Formula; Functional; Interface energy [J m-2]
ScPd/gallium antimonide (001) interface; ML-DFT-r2SCAN; 0.21
Ni3Sn4 on InAlAs2(110); ML-DFT-r2SCAN; 0.84